Compound, Symmetry, Theory, Bulk modulus B [GPa]
Sr3TiN3H, Cmcm, ML-r2SCAN+rVV10, 74